Estimated by a model fitted to DFT

[estimated HSE06] monoclinic HfO2 in P21/c, In occupying one Hf site and the Na interstitial on neighbouring sites: binding energy (positive if they attract) (In_Hf(0) + Na_i(+1) → In_Hf–Na_i(+1)) = 0.27 eV
[ML-estimated HSE06] diamond cubic Si in Fd-3m, single Pd atom replacing Si adjacent to an interstitial Na atom (remark: shallow levels aren't counted): transition level above valence band (+1/0) = 0.52 eV
[estimated HSE06] SiC in F-43m, Si-site H with an adjacent Si vacancy carrying total charge -2, 3C: migration barrier = 4.66 eV
[surrogate HSE06] θ-Al2O3, Al substituting for O next to C substituting for Al: energy lowering upon pairing, Al_O(+1) + C_Al(+1) → Al_O–C_Al(+2) = 3.65 eV
[estimated HSE06] α-quartz SiO2, As_Si-P_O pair (remark: shallow levels aren't counted): transition level above valence band (+4/+3) = 0.02 eV
[ML-HSE06] wurtzite GaN in P63mc, Sn_Ga substitution next to an extra, interstitial iron atom: binding energy (positive if they attract) (between neutral defects) = 0.06 eV
[ML-r2SCAN] ZrO2 in P42/nmc, Sn hopping via vacancies, tetragonal, on Zr's site, paired with a vacancy of Zr, charge -4: rate-limiting migration barrier = 2.83 eV